Estimates, from a fitted model

# ML-estimated Debye temperature [K]; ML-estimated volume per atom [Å³ per atom]; ML-estimated thermal conductivity [W/(m K)]; ML-estimated ΔH_f [eV per atom]
Zn11Co1.91Ni0.09 350 13.82 35 -0.12
NiSi2(SN)2 420 14.57 11 -0.81
YFe4P4 520 13.45 4.7 -0.76
IrPt3 (I4/mmm) 270 14.75 54 0.07
ordered In0.875Ga0.125As 250 27.2 8 -0.30
FeIrS 300 14.58 8 -0.36
BiCoPr (F-43m) 200 23.6 1.5 -0.57
CeB13 1000 8.15 47 -0.35
Ni2P2RuZn (F-43m) 370 12.51 8 -0.51
Nd(F3Au)4 170 16.08 1.1 -1.74
SrAgSb0.9P0.1 240 27.5 1.6 -0.75
CeGa2Mo2C (P4/mmm) 330 16.34 7.3 -0.43
La3Zn4Fe4 220 19.53 5.8 -0.17
LaMg3As 310 24.1 10 -0.62
BaPd13 (Fm-3c) 260 16.32 32 -0.14
KEu(CoAs)4 240 18.35 9 -0.54